Machine-learning estimates, not calculations

At the ML-r2SCAN+rVV10 level, a Co(10-11) (P63/mmc)/HfB2(10-11) (P6/mmm) stack shows an ideal work of separation of 3.95 J/m2.
According to ML-r2SCAN+rVV10, Pnma Ni2Ge(101) on P63/mmc Tl(10-10) has an ideal work of separation of 1.52 J/m2.
According to ML-r2SCAN+rVV10, I4/mcm W5Si3(100) on P63/mmc Os(0001) has an ideal work of separation of 3.61 J/m2.
At the ML-r2SCAN+rVV10 level, a Zn2V2O7(021) (C2/m)/AgAlS2(110) (I-42d) stack shows an ideal work of separation of 0.8 J/m2.
According to ML-r2SCAN+rVV10, Pm-3m SrTl(110) on P21/m TiS3(10-1) (remark: this method failed a lab check: work of separation) has an ideal work of separation of 1.41 J/m2.
At the ML-r2SCAN+rVV10 level, a C(111) (Fd-3m)/BaMg2P2(10-11) (P-3m1) stack shows an ideal work of separation of 1.2 J/m2.
According to ML-r2SCAN+rVV10, a ScPt(111) (Pm-3m)/Fe3C(110) (Pnma) stack has an ideal work of separation of 3.19 J/m2.
At the ML-r2SCAN+rVV10 level, Sn(100) on IrO2(110) (rutile structure) (remark: this method has passed no lab check, and failed one on pairs that react) shows an ideal work of separation of 2.16 J/m2.